| compound | space group | theory | largest spin moment within a sphere [μB] |
|---|---|---|---|
| NpCo2Sr3O9 | C2 | ML-r2SCAN+U | 2.72 |
| IrCo3La2Sb4 | P-4m2 | ML-r²SCAN | 1.33 |
| TiCrPt2O6 | P4mm | ML-r2SCAN+U | 2.35 |
| CuPt6Mn | P4/mmm | ML-r²SCAN | 4.07 |